Ti2BiO6 in P42/mnm by ML-DFT (r2SCAN) -> reflectivity for light of wavelength 650 nm 23.3 %
MoPd4Au in Pmmm by ML-DFT (r2SCAN) -> reflectivity for light of wavelength 650 nm 67.2 %
LaHfRhAl in F-43m by ML-DFT (r2SCAN) -> reflectivity for light of wavelength 650 nm 50.7 %
InNi2Ir in P4/mmm by ML-DFT (r2SCAN) -> reflectivity for light of wavelength 650 nm 62.8 %
Zr5Ta2N7 in Cm by ML-DFT (r2SCAN) -> reflectivity for light of wavelength 650 nm 80.2 %
SmCo4B in P6/mmm by ML-DFT (r2SCAN) -> reflectivity for light of wavelength 650 nm 60.0 %
technetium(VI) oxide in Pm-3m by ML-DFT (r2SCAN) -> reflectivity for light of wavelength 650 nm 73.9 %
NdYMg6 in P-43m by ML-DFT (r2SCAN) -> reflectivity for light of wavelength 650 nm 57.9 %
Co3Ir in Pmm2 by ML-DFT (r2SCAN) -> reflectivity for light of wavelength 650 nm 67.2 %
Ba2InGa3 in Cm by ML-DFT (r2SCAN) -> reflectivity for light of wavelength 650 nm 56.6 %
copper monoselenide in C2/m by ML-DFT (r2SCAN) -> reflectivity for light of wavelength 650 nm 42.8 %
La2AuBi in Amm2 by ML-DFT (r2SCAN) -> reflectivity for light of wavelength 650 nm 43.8 %
ScNi5Zn7 in Imm2 by ML-DFT (r2SCAN) -> reflectivity for light of wavelength 650 nm 61.5 %
ZrPd7Pt9Rh8 in C2/m by ML-DFT (r2SCAN) -> reflectivity for light of wavelength 650 nm 76.2 %
Hg8CuSn2 in Immm by ML-DFT (r2SCAN) -> reflectivity for light of wavelength 650 nm 75.4 %
LaAl2MgO in P4/mmm by ML-DFT (r2SCAN) -> reflectivity for light of wavelength 650 nm 55.5 %
NiAu2Ga3 in P4/mmm by ML-DFT (r2SCAN) -> reflectivity for light of wavelength 650 nm 69.4 %
NbPdS3 in Pmma by ML-r2SCAN+rVV10 -> reflectivity for light of wavelength 650 nm 36.4 %
BaIrZn2Fe in P4/mmm by ML-DFT (r2SCAN) -> reflectivity for light of wavelength 650 nm 42.1 %
Al3Rh4In in Pbam by ML-DFT (r2SCAN) -> reflectivity for light of wavelength 650 nm 49.3 %
CuAg in Pmmn by ML-DFT (r2SCAN) -> reflectivity for light of wavelength 650 nm 86.6 %
AgGa in P-6m2 by ML-DFT (r2SCAN) -> reflectivity for light of wavelength 650 nm 79.8 %
ZrRuAs2 in Cmmm by ML-DFT (r2SCAN) -> reflectivity for light of wavelength 650 nm 52.4 %
HfZr2In3 in Cmmm by ML-DFT (r2SCAN) -> reflectivity for light of wavelength 650 nm 48.1 %
Y3Mn3CuZn2 in P-62m by ML-DFT (r2SCAN) -> reflectivity for light of wavelength 650 nm 55.7 %
Ba2IrRhC in P4/mmm by ML-DFT (r2SCAN) -> reflectivity for light of wavelength 650 nm 45.9 %
TiNbCGe in P-3m1 by ML-DFT (r2SCAN) -> reflectivity for light of wavelength 650 nm 51.5 %
Zr3Nb9CdSb3 in Fm-3 by ML-DFT (r2SCAN) -> reflectivity for light of wavelength 650 nm 57.2 %
EuHgAl in P63mc by ML-DFT (r2SCAN) -> reflectivity for light of wavelength 650 nm 57.2 %
Y2Au5Ga5 in Cmmm by ML-DFT (r2SCAN) -> reflectivity for light of wavelength 650 nm 62.1 %
Rh5Zn2GeB2 in P4/mbm by ML-DFT (r2SCAN) -> reflectivity for light of wavelength 650 nm 49.9 %
Ca3Ni2Al7 in R-3m by ML-DFT (r2SCAN) -> reflectivity for light of wavelength 650 nm 54.5 %